Surrogate-model predictions

At the ML-predicted r2SCAN+rVV10 level, Pnma IrSi(011) on Pm-3m LiTl(100) shows a work of separation of 2.13 J/m².